ML-DFT-HSE06 predicts that Pb3BaS4 (Pm-3m, No. 221) has an energy of formation of -0.99 eV per atom.

ML-DFT-r2SCAN predicts that InMoSb2 (P42/mmc) has an energy of formation of 0.11 eV per atom.

ML-DFT-r2SCAN predicts that Mg2Au2Al (P4/mbm) has an energy of formation of -0.46 eV per atom.

ML-r2SCAN+U predicts that Mg8Bi2O11 (C2, No. 5) has an energy of formation of -2.55 eV per atom.